Surrogate-model predictions

At the surrogate HSE06 level, a complex of a Ge atom occupying a Sc site and Si at an O site in bixbyite Sc2O3 shows a binding energy (positive if they attract) (Ge_Sc(+1) + Si_O(-2) → Ge_Sc–Si_O(-1)) of 2.82 eV.

At the ML-predicted r2SCAN level, substitutional S on the F sublattice diffusing with a F vacancy in charge state 0 in CaF2 (Fm-3m) (fluorite-type) shows a migration energy of 1.81 eV.

According to ML-estimated HSE06, a nearest-neighbor pair of interstitial oxygen and substitutional beryllium on the hafnium sublattice in Hf0.5Zr0.5O2 in hafnia's polar orthorhombic form, with Hf and Zr in alternate (001) planes has a fixed-charge binding energy for Be_Hf(+1) + O_i(0) → Be_Hf–O_i(+1) of 2.05 eV.

According to surrogate HSE06, a nearest-neighbor pair of a Be_i interstitial and Bi at a Ge site in germanium has a defect-pair binding energy for Bi_Ge(+1) + Be_i(0) → Bi_Ge–Be_i(+1) of 0.44 eV.